These notes report only estimates from a machine-learned model of what the named methods would give, not calculations or measurements. Some random noise has been added.

Estimated HSE06 binding energy (separated minus paired, all defects neutral) for Se at a site normally held by Si and Zn occupying one Ge site on neighbouring sites in SiGe (F-43m): about 2.40 eV.
For reference, the estimated HSE06 defect-defect binding energy for the C interstitial adjacent to one Co atom in an interstitial position in Si (Fd-3m) (remark: all defects neutral) is about 1.3 eV.
For an extra F atom between lattice sites with substitutional H on the Ge site as its nearest neighbour in SiGe, ordered as zinc blende (the real alloy is random), the neutral complex binding energy expected from estimated HSE06 is 2.3 eV.
Our estimated HSE06 estimate of the complex binding energy (sum of the two neutral formation energies minus that of the neutral pair) for the nearest-neighbour pair of Sn occupying one Ge site and Y occupying one Ge site in Ge is about 0.9 eV.
The estimated HSE06 result for the trapping energy (energy released when the neutral cluster binds one more neutral interstitial) of Li at an interstitial site attached to a cluster of three P substituted next to a vacancy in Ge is about 2.1 eV.
Going by estimated HSE06, the attachment energy (one extra neutral interstitial joining a neutral cluster, positive if bound) for a vacancy decorated with one In on adjacent substitutional sites in germanium with interstitial Fe attached should be about 2.6 eV.
The estimated HSE06 prediction for the pair binding energy (neutral charge states, negative if unbound) of the first-neighbour pair formed by Mn occupying one Si site and interstitial Zr in silicon is 2.46 eV.
The entry for one B atom in an interstitial position added to the Be3V complex in Ge (remark: all defects neutral) records the estimated HSE06 incremental interstitial binding energy as 3.3 eV.
Property: pair stabilization energy (energy saved by combining two neutral defects into a neutral complex); system: the O_i defect next to Mg at a site normally held by Ge in germanium; estimated HSE06 value: 1.67 eV.
The neutral-pair binding energy (positive when the pair is more stable than its separate neutral parts) that estimated HSE06 assigns to the Au_Si substitutional defect adjacent to the Br_Si substitutional defect in SiGe (F-43m) is 1.74 eV.
In the case of the defect in Ge made by adding a single Ag interstitial to the AsV cluster (remark: all defects neutral), the binding energy of the added interstitial from estimated HSE06 is 3.41 eV.
If you need the pair binding strength (energy by which the neutral pair lies below its separate neutral constituents) for La substituting for Si with Ru on a host lattice site as its nearest neighbour in silicon, estimated HSE06 gives 2.3 eV.
The estimated HSE06 functional places the association energy (energy released on pairing, with all species neutral) for Hf at a site normally held by Ge immediately neighbouring vanadium substituting for Si in SiGe, ordered as zinc blende (the real alloy is random) at 2.4 eV.
Within estimated HSE06, the sequential binding energy (energy with which the preformed neutral cluster holds one further neutral interstitial) for a single S3V defect in Ge after capturing a single Cu interstitial comes to 1.9 eV.
Property: incremental binding energy (separate cluster and interstitial minus the combined complex, all neutral); system: the O interstitial held at a vacancy whose nearest neighbours include two Be in Ge; estimated HSE06 value: 3.2 eV.
